Estimates for ideal, clean interfaces

[surrogate r2SCAN+rVV10] trigonal IrGe4(0001) grown on PuBr3-type DyCl3(001) (remark: this method failed a lab check: work of separation): work of separation = 0.43 J/m²
[surrogate r2SCAN+rVV10] tetragonal TiH2(101) grown on rhombohedral MgB9N(01-15) (remark: this method failed a lab check: work of separation): work of separation = 2.49 J/m²
[surrogate r2SCAN+rVV10] P-3m1 ZrTe2(0001) on P6422 TaSi2(0001): work of separation = 0.9 J/m²
[surrogate r2SCAN+rVV10] P42/mnm RuO2(110) on P63/mmc PtSb(10-10): work of separation = 1.09 J/m²
[surrogate r2SCAN+rVV10] orthorhombic Sb2Se3(100) grown on hexagonal LaSeF(10-12): work of separation = 0.4 J/m²
[surrogate r2SCAN+rVV10] A15 Nb3Au(111) grown on tetragonal TiGa3(112): work of separation = 3.37 J/m²
[surrogate r2SCAN+rVV10] tetragonal WSi2(101) grown on hcp Os(0001): work of separation = 4.58 J/m²
[surrogate r2SCAN+rVV10] L21 Co2MnAl(100) grown on cubic TaIr3(111): work of separation = 5.02 J/m²
[surrogate r2SCAN+rVV10] anti-Ruddlesden–Popper Ca4Bi2O(001) grown on cubic Mg2Sn(110): work of separation = 0.88 J/m²
[surrogate r2SCAN+rVV10] P4/nmm LiOH(001) on P63mc CuI(11-20): work of separation = 0.18 J/m²
[surrogate r2SCAN+rVV10] P42/mnm RuO2(110) on Im-3m Mo(110): work of separation = 3.92 J/m²
[surrogate r2SCAN+rVV10] orthorhombic BaPd(010) grown on trigonal SiO2(01-11) (remark: this method failed a lab check: work of separation): work of separation = 1.94 J/m²
[surrogate r2SCAN+rVV10] hexagonal Zr5Al3C(0001) grown on face-centered cubic Ni(111): work of separation = 4.03 J/m²
[surrogate r2SCAN+rVV10] hexagonal Ho(10-10) grown on orthorhombic Hf3AlN(021): work of separation = 3.27 J/m²
[surrogate r2SCAN+rVV10] rhombohedral KBrO3(11-20) grown on trigonal CaMg2N2(10-11): work of separation = 0.65 J/m²
[surrogate r2SCAN+rVV10] B2 TbMg(100) grown on tetragonal TiAl3(001): work of separation = 2.97 J/m²
[surrogate r2SCAN+rVV10] Pmmn CuTe(001) on Pm-3m TbMg(100): work of separation = 2.2 J/m²
[surrogate r2SCAN+rVV10] interface between Pd(001) and ζ-Fe2N-type W2C(101) (remark: this method has passed no lab check, and failed one on pairs that react): work of separation = 4.35 J/m²
[surrogate r2SCAN+rVV10] Ag(111) on PdSi(011) (MnP structure) (remark: this method has passed no lab check, and failed one on pairs that react): work of separation = 2.1 J/m²
[surrogate r2SCAN+rVV10] C2/m Pt3Si(11-1) on Fm-3m YP(100): work of separation = 2.17 J/m²
[surrogate r2SCAN+rVV10] interface between Na(110) and X2 oxyorthosilicate-type Y2SiO5(−111) (remark: this method failed a lab check: a work of adhesion's change between two substrates): work of separation = 0.79 J/m²
[surrogate r2SCAN+rVV10] interface between Sr(001) and N-terminated TaN(11−21) (ε-TaN type) (remark: this method has passed no lab check, and failed one on pairs that react): work of separation = 2.21 J/m²
[surrogate r2SCAN+rVV10] tetragonal NbTe4(100) grown on orthorhombic Ag2GeS3(110) (remark: this method failed a lab check: work of separation): work of separation = 0.45 J/m²
[surrogate r2SCAN+rVV10] orthorhombic YSi(010) grown on hexagonal La(0001): work of separation = 1.78 J/m²
[surrogate r2SCAN+rVV10] P63/mmc Ti(0001) on Cmc21 Si2N2O(010) (remark: this method failed a lab check: work of separation): work of separation = 3.53 J/m²
[surrogate r2SCAN+rVV10] P63/mmc NbSe2(0001) on Pm-3m TiTc(111): work of separation = 2.45 J/m²
[surrogate r2SCAN+rVV10] hexagonal Sc5Si3(10-10) grown on orthorhombic BaCl2(100) (remark: this method failed a lab check: work of separation): work of separation = 0.91 J/m²
[surrogate r2SCAN+rVV10] β-MoTe2(001) grown on orthorhombic FeAl6(100): work of separation = 0.77 J/m²
[surrogate r2SCAN+rVV10] orthorhombic Y4C5(010) grown on cubic V3Si(110): work of separation = 4.32 J/m²
[surrogate r2SCAN+rVV10] Pb(001) on HfSi(210) (FeB structure) (remark: this method has passed no lab check, and failed one on pairs that react): work of separation = 1.28 J/m²
[surrogate r2SCAN+rVV10] hexagonal CuS(0001) grown on trigonal NiTe2(0001): work of separation = 0.98 J/m²
[surrogate r2SCAN+rVV10] NaCl-type NdSb(100) grown on tetragonal Cr5B3(112): work of separation = 2.57 J/m²